# Estimates from a network trained on simulations for materials that may not exist (not calculations)

[ML-r2SCAN and HSE06] monoclinic BaCu(SO3)2 (C2/c, monoclinic): refractive index = 1.7
[ML-r2SCAN] monoclinic Sr7CaAl4Sb4O24 (C2/m, monoclinic): refractive index = 1.9